Approximate values: calculated results with some random noise added.

Approximate HSE06 E$_c$ − ε(0/−1) for Be on Si's site next to interstitial O in 4H-SiC (P63mc) (remark: Be_Si–O_i can rearrange into a lower defect): 2.01 eV.
The E$_c$ − ε(0/−1) that approximate HSE06 assigns to La on Zr's site in monoclinic ZrO2 (P21/c) is 4.5 eV.
Checked the approximate HSE06 E$_c$ − ε(+1/0) for Nb incorporated on the Ti sublattice complexed with F incorporated on the O sublattice (Nb$_{Ti}$–F$_{O}$) in rutile TiO$_2$ (P4$_2$/mnm, #136) (remark: sensitive to the host's soft mode) and got about 0.48 eV.
For W incorporated on the In sublattice complexed with Ga on the Zn site (W$_{In}$–Ga$_{Zn}$) in InGaZnO$_4$ (P2/m, #10, an ordered alloy) (remark: Ga_Zn–W_In(+4) may not be converged), the E$_c$ − ε(+4/+3) at the approximate HSE06 level of theory is 1.05 eV.
Using approximate HSE06, we find that the E$_c$ − ε(−1/−2) for Y incorporated on the Ge sublattice complexed with N incorporated on the O sublattice (Y$_{Ge}$–N$_{O}$) in alpha-quartz GeO$_2$ (P3$_1$21, #152) (remark: N_O–Y_Ge can rearrange into a lower defect) is about 2.1 eV.
Approximate PBE0 puts the E$_c$ − ε(+2/0) for Sn on Ga's site next to Zr on Ga's site in beta-Ga2O3 (C2/m) (remark: at or just beyond a band edge in HSE06) at about -0.10 eV.
We report the approximate HSE06 E$_c$ − ε(+1/0) for interstitial N complexed with As incorporated on the N sublattice (N$_{i}$–As$_{N}$) in wurtzite GaN (P6$_3$mc, #186) as about 1.7 eV.
The short answer is that the approximate HSE06 E$_c$ − ε(+3/+2) for interstitial N complexed with B incorporated on the Ga sublattice (N$_{i}$–B$_{Ga}$) in wurtzite GaN is 3.3 eV.
In the approximate HSE06 description of Hf incorporated on the La sublattice complexed with F incorporated on the O sublattice (Hf$_{La}$–F$_{O}$) in hexagonal La$_2$O$_3$, the E$_c$ − ε(+1/−1) is about 0.7 eV.
For a Sn substitutional complexed with a Be substitutional (Sn$_{C}$–Be$_{C}$) in diamond (C), the approximate HSE06 E$_c$ − ε(−1/−2) is about -0.2 eV.
